Estimated by a model fitted to DFT

estimated r²SCAN+rVV10 predicts that monoclinic Cu6Sn5(001) grown on orthorhombic ZrGe(010) has a work of interfacial separation of 2.29 J/m2.

estimated r²SCAN+rVV10 predicts that cubic FeRh(100) grown on cubic Li(100) has a work of interfacial separation of 2.68 J/m2.

estimated r²SCAN+rVV10 gives cubic PdSb2(110) grown on tetragonal CuAlS2(110) (remark: this method failed a lab check: work of separation) a work of interfacial separation of 0.95 J/m2.

estimated r²SCAN+rVV10 gives tetragonal TaP(001) grown on orthorhombic Co2Si(001) a work of interfacial separation of 4.62 J/m2.

estimated r²SCAN+rVV10 gives tetragonal BaSe3(100) grown on cubic BaF2(111) a work of interfacial separation of 0.51 J/m2.

estimated r²SCAN+rVV10 gives orthorhombic TiSi(001) grown on orthorhombic YGe(001) a work of interfacial separation of 1.75 J/m2.

estimated r²SCAN+rVV10 predicts that Pd(111) in contact with C54-structured TiSi2(001) (remark: this method has passed no lab check, and failed one on pairs that react) has a work of separation (WoS) of 4.27 J/m2.

estimated r²SCAN+rVV10 gives P63/mmc Ti2GaN(0001) on Fm-3m CdF2(111) (remark: this method failed a lab check: work of separation) a work of interfacial separation of 3.43 J/m2.

estimated r²SCAN+rVV10 gives Mo(110) in contact with RuB2(110) (remark: this method has passed no lab check, and failed one on pairs that react) a work of separation (WoS) of 5.01 J/m2.

estimated r²SCAN+rVV10 gives I41/amd Mo2N(001) on P63/mmc MoTe2(0001) (remark: this method failed a lab check: work of separation) a work of interfacial separation of 1.2 J/m2.

estimated r²SCAN+rVV10 gives hexagonal Nb3Se4(10-10) grown on tetragonal TaAs(001) a work of interfacial separation of 2.05 J/m2.

estimated r²SCAN+rVV10 predicts that tetragonal HgI2(001) grown on tetragonal Cu2CdSnTe4(001) has a work of interfacial separation of 0.29 J/m2.

estimated r²SCAN+rVV10 predicts that tetragonal WB(001) grown on orthorhombic KCuO2(010) (remark: this method failed a lab check: work of separation) has a work of interfacial separation of 0.37 J/m2.

estimated r²SCAN+rVV10 gives Im-3m Li(100) on Fm-3m TbAs(100) a work of interfacial separation of 1.42 J/m2.

estimated r²SCAN+rVV10 predicts that cubic Po(100) grown on cubic Si(100) (remark: this method failed a lab check: work of separation) has a work of interfacial separation of 1.14 J/m2.

estimated r²SCAN+rVV10 predicts that P6/mmm BaAg5(0001) on Ccce AuSn4(001) has a work of interfacial separation of 1.27 J/m2.

estimated r²SCAN+rVV10 gives cubic Li(100) grown on cubic BN(110) (remark: this method failed a lab check: work of separation) a work of interfacial separation of 1.27 J/m2.

estimated r²SCAN+rVV10 predicts that P21/m NbSe3(001) on Fm-3m Ni(100) has a work of interfacial separation of 2.45 J/m2.

estimated r²SCAN+rVV10 gives cubic TiW(100) [bcc (100)] grown on cubic Ta(100) a work of interfacial separation of 6.18 J/m2.

estimated r²SCAN+rVV10 gives cubic ScPt(111) grown on cubic Ta(110) a work of interfacial separation of 3.62 J/m2.

estimated r²SCAN+rVV10 gives monoclinic HfSe3(10-1) grown on cubic Xe(110) a work of interfacial separation of 0.15 J/m2.

estimated r²SCAN+rVV10 gives Ni(111) in contact with Ta-terminated Ta2N(0001) (remark: this method has passed no lab check, and failed one on pairs that react) a work of separation (WoS) of 5.64 J/m2.

estimated r²SCAN+rVV10 gives cubic Nb(110) grown on cubic Ag2O(100) (remark: this method failed a lab check: work of separation) a work of interfacial separation of 5.07 J/m2.

estimated r²SCAN+rVV10 gives orthorhombic Co2Si(001) grown on tetragonal NbIr(101) a work of interfacial separation of 4.53 J/m2.

estimated r²SCAN+rVV10 gives hexagonal Hf3Al3C5(0001) grown on rhombohedral B6P(0001) (remark: this method failed a lab check: work of separation) a work of interfacial separation of 3.38 J/m2.

estimated r²SCAN+rVV10 predicts that cubic ZrMo2(111) grown on cubic HfB12(111) has a work of interfacial separation of 7.63 J/m2.

estimated r²SCAN+rVV10 predicts that rhombohedral PdCoO2(01-12) grown on orthorhombic Ag3Sn(001) has a work of interfacial separation of 1.43 J/m2.

estimated r²SCAN+rVV10 gives hexagonal WC(10-11) grown on trigonal TiTe2(0001) a work of interfacial separation of 1.41 J/m2.

estimated r²SCAN+rVV10 predicts that I4/mcm W2B(001) on I41md NbAs(001) has a work of interfacial separation of 5.18 J/m2.

estimated r²SCAN+rVV10 gives hexagonal Zr2InN(0001) grown on cubic LaTe(100) a work of interfacial separation of 1.68 J/m2.

estimated r²SCAN+rVV10 gives tetragonal In(001) grown on cubic MgAg(111) a work of interfacial separation of 1.74 J/m2.

estimated r²SCAN+rVV10 predicts that tetragonal TaP(001) grown on hexagonal Be(10-11) has a work of interfacial separation of 4.5 J/m2.